{"formula": "Hf₃Rh on an alumina substrate, with 2 interfacial O atoms per nm²", "xc": "ML-r2SCAN", "remark": "a learned potential made the glass; this method failed a lab check", "WF_eff [eV]": 3.69}
{"formula": "MgV2O2F8", "sg": "C2/m", "case": "neutral V vacancy, V-rich", "xc": "ML-r2SCAN", "E_f [eV]": 14.35}
{"formula": "monoclinic Fe₂Si₂S₇", "sg": "C2/m", "xc": "ML-r2SCAN", "static dielectric constant": 13.1}
{"formula": "monoclinic GaPtY₂(110) surface", "sg": "P2₁/m", "xc": "ML-r2SCAN", "workfunction [eV]": 3.30}
{"formula": "triclinic TlNb₂NaSe₂I₄O₈", "sg": "P-1", "xc": "ML-HSE06", "estimated E_g [eV]": 1.89}
{"formula": "LaBe6Cu3Au3", "sg": "Fm-3m", "xc": "ML-r2SCAN", "plasma energy [eV]": 4.15}
{"formula": "amorphous Ti25Se75", "xc": "ML-r2SCAN with HSE06's shift", "remark": "a learned potential made the glass; this method failed a lab check", "estimated Tauc band gap [eV]": 1.53}
{"formula": "hexagonal SnPtAl(10-10) surface", "sg": "P-62m", "xc": "ML-PBEsol", "surface energy σ [J/m2]": 0.96}